Surrogate-model predictions

4H-SiC (space group P63mc), C on Si's site next to Hf on C's site by ML-estimated HSE → binding energy (positive if they attract) (C_Si(0) + Hf_C(0) → C_Si–Hf_C(0)) 1.98 eV